Surrogate-model predictions

| Compound | Case | Theory | Remark | Trap level Et − Ev (+/2+) [eV] |
|---|---|---|---|---|
| monoclinic HfO₂ | Fe interstitial adjacent to a K interstitial | ML-HSE | shallow levels aren't counted | 3.32 |